Approximate values from a learned model for materials that may not exist (not simulated directly)

Calculations on a MoSe2 (0001) [P63/mmc]/Zn2SnO4 (001) [Imma] [spinel (100)] stack with ML-r2SCAN+rVV10 with HSE06 band edges yield a valence band step from Zn2SnO4 to MoSe2 of 0.89 eV.
With ML-r2SCAN+rVV10, we obtain for F7H11Mn4O10 [No. 2] a shear modulus μ of 23.0 GPa.
Calculations on amorphous Si67Y22La11 oxynitride with 33% N with ML-DFT (r2SCAN) (remark: a learned potential made the glass) yield a predicted band gap E_g including band-tail states of 3.47 eV.
Calculations on Cl on F's site in DyPaP5F3 [I41/a] (in the growth that favours it most) with ML-r2SCAN with HSE06 band edges (remark: further charges may be stable) yield a ΔH_f (E_F = E_VBM + E_g/2) of 1.40 eV.